| Crystal | Space group | Theory | Minimum reflectance of the dip [%] |
|---|---|---|---|
| SbTe5 | R-3m | ML-r2SCAN+rVV10 | 77.1 |